Machine-learning estimates for known or invented materials (not first-principles results)

NaCl(001)–Ni(001) interface
functional: ML-r²SCAN+rVV10 with HSE06 band edges
electron barrier: 2.39 eV

TiO2-terminated BaTiO3(001)–Sb(0001) interface
functional: ML-r²SCAN+rVV10 with HSE06 band edges
electron barrier: 0.55 eV

BaF2(110)–TiN(001) interface
functional: ML-r²SCAN+rVV10 with HSE06 band edges
electron barrier: 1.92 eV

Y2Si2O7(110)–V(110) interface
functional: ML-r²SCAN+rVV10 with HSE06 band edges
electron barrier: 1.69 eV

MgF2(100)–Os(0001) interface
functional: ML-r²SCAN+rVV10 with HSE06 band edges
electron barrier: 3.25 eV

AlPO4(10−12)–Sb(0001) interface
functional: ML-r²SCAN+rVV10 with HSE06 band edges
electron barrier: 2.64 eV

HfSiO4(100)–Na(110) interface
functional: ML-r²SCAN+rVV10 with HSE06 band edges
electron barrier: 1.62 eV

Na2O(111)–Rh(111) interface
functional: ML-r²SCAN+rVV10 with HSE06 band edges
electron barrier: 2.58 eV

corundum-type Ga2O3(0001)–Zn(0001) interface
functional: ML-r²SCAN+rVV10 with HSE06 band edges
electron barrier: 1.34 eV

Cu2O(111)–Ni(111) interface
functional: ML-r²SCAN+rVV10 with HSE06 band edges
electron barrier: 0.98 eV

HfGeO4(112)–Rh(001) interface
functional: ML-r²SCAN+rVV10 with HSE06 band edges
electron barrier: 3.02 eV

Cu3Au(111) on CaTiO3(001) (orthorhombic perovskite structure)
functional: ML-r²SCAN+rVV10 with HSE06 band edges
electron barrier: 0.36 eV

YTaO4(010)–Ag(001) interface
functional: ML-r²SCAN+rVV10 with HSE06 band edges
electron barrier: 1.03 eV

Sb(0001) on WO3(010) (monoclinic tungsten trioxide structure)
functional: ML-r²SCAN+rVV10 with HSE06 band edges
electron barrier: 0.17 eV

polar orthorhombic hafnia-type ZrO2(100)–CoAl(110) interface
functional: ML-r²SCAN+rVV10 with HSE06 band edges
electron barrier: 1.50 eV

V(110) on SnO(001) (litharge structure)
functional: ML-r²SCAN+rVV10 with HSE06 band edges
electron barrier: -0.15 eV